## C$_{2}$CoN$_{2}$S$_{2}$ (C2/m, #12), substitutional iron on the cobalt site (Fe$_{Co}$), at the defect's most favorable μ limit
ML-r2SCAN with HSE06 band edges results
remark: further charges may be stable
ΔH$_{f}$ (E$_{F}$ = E$_{VBM}$ + E$_{g}$/2): 0.85 eV